Estimates, from a fitted model

Columns: ML-estimated thermal conductivity k [W/(m K)]; ML-estimated mean atomic volume [Å³ per atom]
Mg2Sc4PbTe8S: 1.1 28.2
Fm-3m Pb0.84Sr0.16F2: 0.8 17.03
LaScS3: 1.8 22.4
In2S1.5Se1.5: 1.4 26.2
Li2Gd3Ag3Se7: 0.79 23.2
Cs9BiTe6: 0.43 49.3
YIn2ClO4: 3.9 15.10
In0.95Ga0.05As: 11 27.6
SmTa2Al3O11: 2.1 11.26
Ca2.958Mn0.003Fe0.099Al1.94Si2.94Ge0.06O12: 6.8 10.41
LaCs2AgBr6: 0.33 36.9
I4/mmm Cs(CdAs)2: 1.1 28.6
TlAlS2: 1.1 24.1
barium zirconium selenide (BaZrSe3): 0.79 27.6
Zn7GeAs6: 2.5 20.4
KCsI2: 1.1 48.4